Crystal  Space group  System  Functional  Remark  Result
PbAg4P10  R3m, #160  at 300 K  ML-r2SCAN meta-GGA  -  isotopically pure lattice thermal conductivity 1.63 W/m-K
CoSi contact on InP(110)  -  -  ML-r2SCAN with HSE06 band edges  this method failed a lab check  Schottky barrier to the conduction band 0.26 eV
AlHfCu2  Fm-3m, #225  neutral vacant hafnium site, Hf-rich  ML-r2SCAN meta-GGA  -  formation enthalpy 1.19 eV
amorphous Sn72Zn16Ga12 oxide  -  -  ML-r2SCAN+rVV10  a learned potential made the glass  energy of formation from the elements -1.75 eV/atom
Ho3Au3Bi4  I-43d  Ho on Au's site  ML-HSE06 hybrid DFT  further charges may be stable; 4f levels left out  (1+/0) defect level above the top of the valence band 0.66 eV
Na3PSe4  Ccce, #68  at 300 K  ML-r2SCAN+rVV10  -  isotopically pure lattice thermal conductivity 0.56 W/m-K
Ga4Fe5Pd4  I4/m, #87  -  ML-r2SCAN meta-GGA  -  intraband plasma frequency 4.45 eV
non-crystalline Sr0.82Ba0.18O  -  -  ML-r2SCAN+rVV10  a learned potential made the glass  modulus of elasticity 46.6 GPa
AuAl2(111) contact to single-layer phosphorene  -  -  ML-r2SCAN+rVV10 with HSE06 band edges  this method failed a lab check  Schottky barrier to the conduction band 0.42 eV
Ba0.5Pb0.5Hf0.25Ti0.75O3/Sr0.5Pb0.5SnO3 on Ba0.5Pb0.5TiO3(001)  -  -  an ML model of a dielectric-dependent hybrid + spin-orbit coupling  this method failed a lab check  valence-band edge of the first layer above that of the second layer 0.15 eV
non-crystalline SiBAlOxNy (Si:B:Al = 39:35:26, O:N = 83:17)  -  -  ML-r2SCAN+rVV10  a learned potential made the glass  modulus of elasticity 82 GPa
Ba8Rh3Ag  R-3m  -  ML-r2SCAN+rVV10  -  enthalpy of formation -0.19 eV/atom
a-SiO2/a-HfO2 interface with B–Te oxide interlayer (cation ratio 75:25)  -  -  ML-r2SCAN meta-GGA  a learned potential made the glass; this method failed a lab check; the HfO2 is largely crystalline  Vt shift -0.567 V
ZnKRbCl4  P21/m, #11  -  ML-r2SCAN+rVV10  -  enthalpy of formation -1.97 eV/atom
cubic RbCl(100)/tetragonal ZnCN2(110) interface  -  -  ML-r2SCAN+rVV10 with HSE06 band edges  -  valence-band edge of the film above that of the substrate -0.73 eV
NiSi4P3  R3m  (10-17) surface  ML-r2SCAN+rVV10  -  surface energy 1.09 J/m^2
CsCl-type TmTl(100)/pyrochlore La2Sn2O7(100) interface  -  -  ML-r2SCAN+rVV10  this method failed a lab check  W_sep 4.51 J/m^2
non-crystalline Ge0.11Si0.53As0.36  -  -  ML-r2SCAN+rVV10  a learned potential made the glass  energy of formation from the elements 0.06 eV/atom
cubic Ba3SnO(100)/tetragonal AlGaAs2(112) [zincblende (110)] stack  -  -  ML-r2SCAN+rVV10 with HSE06 band edges  this method failed a lab check  Schottky barrier to the conduction band 0.80 eV
K6Na3GaSb4  P63/mmc  Te on Sb's site  ML-DD-RSH-CAM  further charges may be stable  (0/1−) defect level above the top of the valence band 1.69 eV
W  Pm-3n, #223  magnesium dissolved at low concentration  ML-r2SCAN meta-GGA  -  heat of solution ΔH_sol from the pure element 1.41 eV
non-crystalline As0.43Se0.08S0.49  -  -  ML-r2SCAN+D3  a learned potential made the glass  form. energy -0.04 eV/atom
GaInBa2O6  R-3m, #166  -  ML-r2SCAN meta-GGA  -  electron effective mass m* 0.63 m_0
Hf3CeO8  P1, #1  -  ML-r2SCAN meta-GGA  -  estimated band gap Eg 2.07 eV
Ce(001) on polar orthorhombic hafnia-structured HfO2(210)  -  -  ML-r2SCAN+rVV10 with HSE06 band edges  -  Schottky barrier to the conduction band 1.51 eV
TiZnCa2O5  Aem2, #39  -  ML-r2SCAN meta-GGA  -  estimated band gap Eg 2.44 eV
(111) Cr8H7 surface  Fm-3m, #225  -  an ML model of the study of adsorption in HSE06+D4 (starting from r2SCAN's structures)  -  O* adsorption energy ΔE_ads (hybrid DFT, HSE06+D4) -1.59 eV
AuInYN3  Cmc21, #36  -  ML-DD-r2SCANH with spin-orbit coupling  -  estimated band gap Eg 1.57 eV
ZnSeTe (62.5% Te)/AlGaSb (81.25% Al) heterojunction grown on GaAs(001)  -  -  ML-HSE06 + spin-orbit coupling  this method failed a lab check  conduction-band edge of the second layer above that of the first layer -0.37 eV
NiDy2BaO5  Immm, #71  -  ML-r2SCAN+U  -  enthalpy of formation -3.18 eV/atom
BaMg5Bi4  P-3m1  Li on Mg's site  ML-HSE06 hybrid DFT  further charges may be stable  (0/1−) defect level above the top of the valence band 0.00 eV
(0001) Bi2AgTe4 surface  R-3m, #166  -  ML-RPBE  -  DFT-RPBE adsorption energy E_ads of Cl 0.60 eV